Compound, Method, Result
"cubic ZnSe(110)/tetragonal ZrO2(100) interface, fit 4", ML-r2SCAN+rVV10 with HSE06 band edges, valence band step from ZrO2 to ZnSe 2.68 eV
cubic SrN2O6(110)/TiO2(100) (P42/mnm) interface, ML-r2SCAN+rVV10 with HSE06 band edges, valence band step from TiO2 to SrN2O6 -1.40 eV
X1-La2SiO5(010)/cubic InSb(111)A interface, ML-r2SCAN+rVV10 with HSE06 band edges, valence band step from InSb to La2SiO5 -3.64 eV
β-PbF2(111)/tetragonal Rb2HgO2(110) interface, ML-r2SCAN+rVV10 with HSE06 band edges, valence band step from Rb2HgO2 to PbF2 -1.39 eV
antifluorite Na2Te(111)/α-SnWO4(010) interface, ML-r2SCAN+rVV10 with HSE06 band edges, valence band step from SnWO4 to Na2Te 0.49 eV
orthorhombic Bi2SiO5(100)/trigonal Se(10-10) interface, ML-r2SCAN+rVV10 with HSE06 band edges, valence band step from Se to Bi2SiO5 -1.97 eV
cubic BaZrO3(100)/rhombohedral ZrCl2(0001) interface, ML-r2SCAN+rVV10 with HSE06 band edges, valence band step from ZrCl2 to BaZrO3 -1.61 eV
I-42m Cu2CdGeSe4(001) on R-3m Ca2AsI(10-14), ML-r2SCAN+rVV10 with HSE06 band edges, valence band step from Ca2AsI to Cu2CdGeSe4 -0.29 eV